amorphous B60Hf40 oxide was studied in ML-DFT-r2SCAN (remark: a learned potential made the glass), where its static dielectric constant equals 9.

amorphous 51.2GeO2-22Li2O-26.8ZrO2 (mol%) was studied in ML-r²SCAN with HSE06's shift (remark: a learned potential made the glass; this method failed a lab check), where its estimated band gap energy by the Tauc method equals 5.1 eV.